Values estimated by a neural network for possibly hypothetical materials (not first-principles results).

| crystal | symmetry | functional | remark | result |
|---|---|---|---|---|
| AlGaSb2(001) with a La3In overlayer | - | ML-r2SCAN with HSE06 band edges | this method failed a lab check | φBn 0.0 eV |
| Pt2ThS4 | I41/a | ML-HSE06 with spin-orbit coupling where it matters, averaged at 300 K, over all directions | - | average effective mass of holes with the HSE06 hybrid functional 1.4 mₑ |